Estimated by a model fitted to DFT

estimated r²SCAN+rVV10 gives Pb(111) on Ti2N(111) (anti-rutile structure) (remark: this method has passed no lab check, and failed one on pairs that react) an ideal work of separation (W_sep) of 1.63 J m⁻².
estimated r²SCAN+rVV10 gives Cmc21 Si2N2O(110) on P2/c Lu2WO6(001) a separation work of 2.09 J m⁻².
estimated r²SCAN+rVV10 gives Cmcm TiSi2(001) with a Fm-3m TaN(100) overlayer a separation work of 2.27 J m⁻².
estimated r²SCAN+rVV10 predicts that P42/nmc ZrO2(001) with a R-3m Bi2Te2Se(0001) overlayer has a separation work of 0.32 J m⁻².
estimated r²SCAN+rVV10 predicts that Pnnm Ti2Se(110) with a P6/mmm MgB2(10-10) overlayer has a separation work of 5.41 J m⁻².
estimated r²SCAN+rVV10 gives an Ag(001) coating on ZrO2(210) (polar orthorhombic hafnia type) (remark: this method failed a lab check: a work of adhesion's change between two substrates) an ideal work of separation (W_sep) of 0.85 J m⁻².
estimated r²SCAN+rVV10 gives P-3m1 SiTe2(01-11) with a Fm-3m Au(100) overlayer a separation work of 1.22 J m⁻².
estimated r²SCAN+rVV10 gives I4/m Nb21S8(100) on Pm-3m TmIn3(100) a separation work of 2.37 J m⁻².
estimated r²SCAN+rVV10 gives Pmn21 WTe2(001) with a P21/m Ir4Si5(001) overlayer a separation work of 1.05 J m⁻².
estimated r²SCAN+rVV10 gives P63/mmc Tc(10-11) with an I4/mcm W5Si3(100) overlayer a separation work of 4.34 J m⁻².
estimated r²SCAN+rVV10 predicts that a Ni(111) coating on GeO2(101) (rutile type) (remark: this method failed a lab check: a work of adhesion's change between two substrates) has an ideal work of separation (W_sep) of 1.93 J m⁻².
estimated r²SCAN+rVV10 predicts that Pmmn CuTe(001) with a Cmcm CaTi2O4(010) overlayer has a separation work of 1 J m⁻².
estimated r²SCAN+rVV10 predicts that Pm-3m TmMg(100) on Fd-3m ZnAl2O4(100) (remark: this method failed a lab check: work of separation) has a separation work of 3.82 J m⁻².
estimated r²SCAN+rVV10 gives a Mg(0001) coating on rock salt-type NaF(001) (remark: this method failed a lab check: a work of adhesion's change between two substrates) an ideal work of separation (W_sep) of 0.25 J m⁻².
estimated r²SCAN+rVV10 predicts that P4/mbm Mo3B2(100) on Cmcm VB(010) has a separation work of 6.76 J m⁻².
estimated r²SCAN+rVV10 gives Pnma PdGe(111) with an I4/mmm Gd2BiO2(101) overlayer a separation work of 1.46 J m⁻².
estimated r²SCAN+rVV10 gives I4/mcm Fe2B(001) on Pnnm CuSe2(010) a separation work of 2.58 J m⁻².
estimated r²SCAN+rVV10 predicts that P-3m1 ZrTe2(0001) with a Fd-3m HfW2(111) overlayer has a separation work of 2.09 J m⁻².
estimated r²SCAN+rVV10 gives P-31m CaSb2O6(11-20) with a Fm-3m NiSi2(111) overlayer (remark: this method failed a lab check: work of separation) a separation work of 2.54 J m⁻².
estimated r²SCAN+rVV10 gives R-3m Y2C(0001) with a Pm-3m LuPd(111) overlayer a separation work of 2.36 J m⁻².
estimated r²SCAN+rVV10 predicts that Pnna BiTaO4(010) with a P63/mmc InGaO3(0001) overlayer has a separation work of 0.96 J m⁻².
estimated r²SCAN+rVV10 predicts that P63/mmc Nb4AlC3(0001) on Fm-3m CoSi2(110) has a separation work of 4.52 J m⁻².
estimated r²SCAN+rVV10 gives Ccce AuSn4(010) with a P4/mmm BaNb7O9(001) overlayer a separation work of 0.77 J m⁻².
estimated r²SCAN+rVV10 gives Fm-3m ScSb(100) on C2/c Ba2ZnO3(001) (remark: this method failed a lab check: work of separation) a separation work of 1.11 J m⁻².